# Estimates from a network trained on simulations for materials that may not exist (not simulated directly)

TlP₄N₇ (Pmn2₁, orthorhombic) by ML-HSE -> predicted VBM–CBM gap 4.61 eV